Surrogate-model predictions

ML-estimated r2SCAN+rVV10 predicts that an I4̄3d Y₂C₃(100)/Pca2₁ CoAsS(100) stack (remark: this method failed a lab check: work of separation) has a work of interfacial separation of 2.26 J m⁻².
ML-estimated r2SCAN+rVV10 gives Ca(111)/LaGaO₃(100) (remark: this method failed a lab check: a work of adhesion's change between two substrates) a work of separation (WoS) of 2.01 J m⁻².
ML-estimated r2SCAN+rVV10 gives I4/m Nb5Te4(100) on Fm-3m LiCl(100) (remark: this method failed a lab check: work of separation) a work of interfacial separation of 0.13 J m⁻².
ML-estimated r2SCAN+rVV10 gives P63/mmc Ti2GaC(0001) on P63/mmc TaS2(0001) a work of interfacial separation of 3.67 J m⁻².
ML-estimated r2SCAN+rVV10 predicts that an I4/mmm WSi₂(110)/Cmc2₁ Ca₃Ti₂O₇(100) stack (remark: this method failed a lab check: work of separation) has a work of interfacial separation of 1.33 J m⁻².
ML-estimated r2SCAN+rVV10 gives a Pm3̄m NdZn(100)/Fm3̄m Cu(100) stack a work of interfacial separation of 2.92 J m⁻².
ML-estimated r2SCAN+rVV10 predicts that Pbam Y4C5(010) on P63mc Ru7B3(0001) has a work of interfacial separation of 4.74 J m⁻².
ML-estimated r2SCAN+rVV10 gives a P6₂22 NbGe₂(101̄0)/P3̄m1 PtSe₂(0001) stack a work of interfacial separation of 1.16 J m⁻².
ML-estimated r2SCAN+rVV10 gives a Cmcm TaB(010)/Fm3̄m KI(100) stack (remark: this method failed a lab check: work of separation) a work of interfacial separation of 0.53 J m⁻².
ML-estimated r2SCAN+rVV10 predicts that a Fm3̄m Cu(111)/R3̄m KYS₂(101̄4) stack (remark: this method failed a lab check: work of separation) has a work of interfacial separation of 0.84 J m⁻².
ML-estimated r2SCAN+rVV10 gives Y(0001)/Al-terminated LiAlO₂(101) (remark: this method failed a lab check: a work of adhesion's change between two substrates) a work of separation (WoS) of 2.54 J m⁻².
ML-estimated r2SCAN+rVV10 gives a Fm3̄m Al(110)/Fd3̄m LaRu₂(100) stack a work of interfacial separation of 3.76 J m⁻².
ML-estimated r2SCAN+rVV10 gives Pm-3m YbHg(110) on P21/c As2Se3(010) (remark: this method failed a lab check: work of separation) a work of interfacial separation of 1.79 J m⁻².
ML-estimated r2SCAN+rVV10 predicts that Zn(0001)/C-terminated Ti₃AlC(001) (remark: this method has passed no lab check, and failed one on pairs that react) has a work of separation (WoS) of 2.24 J m⁻².
ML-estimated r2SCAN+rVV10 gives a Pm3̄m TbZn(100)/Pnma HfSi(210) stack a work of interfacial separation of 2.82 J m⁻².
ML-estimated r2SCAN+rVV10 predicts that a P4₁2₁2 Ti₅Si₄(001)/P4/mmm NbRu(101) stack has a work of interfacial separation of 4.28 J m⁻².
ML-estimated r2SCAN+rVV10 gives a Fm3̄m HfC(100)/Fm3̄m LaSe(100) stack a work of interfacial separation of 1.17 J m⁻².
ML-estimated r2SCAN+rVV10 predicts that an I4/mmm Mn₂Au(001)/Pm3̄m MgAu(110) stack has a work of interfacial separation of 2.19 J m⁻².
ML-estimated r2SCAN+rVV10 gives Ce(111)/SrF₂(110) (remark: this method failed a lab check: a work of adhesion's change between two substrates) a work of separation (WoS) of 0.8 J m⁻².
ML-estimated r2SCAN+rVV10 predicts that R-3m Ti5Al2C3(0001) on Fm-3m LaH2(111) has a work of interfacial separation of 2.05 J m⁻².
ML-estimated r2SCAN+rVV10 predicts that an Immm V₃B₄(001)/Im3̄m W(110) stack has a work of interfacial separation of 5.2 J m⁻².
ML-estimated r2SCAN+rVV10 predicts that an Im3̄m Na(110)/R3̄m Sb₂Te₃(0001) stack (remark: this method failed a lab check: work of separation) has a work of interfacial separation of 0.83 J m⁻².
ML-estimated r2SCAN+rVV10 gives a Pmmn Ag₃Sn(001)/I4/mmm VNi₃(001) stack a work of interfacial separation of 2.92 J m⁻².
ML-estimated r2SCAN+rVV10 gives a P6₃/mmc CaIn₂P₂(0001)/R3̄m Ba₃P₂O₈(0001) stack a work of interfacial separation of 0.28 J m⁻².